# Surrogate-model predictions for materials that may not exist (not calculations)

When the CdTe0.25Se0.75/MgTe heterojunction grown on CdSe0.5Te0.5(001) is calculated with ML-HSE06 + spin-orbit coupling (remark: this method failed a lab check), the VBO (CdSe0.75Te0.25 − MgTe) is 0.2 eV.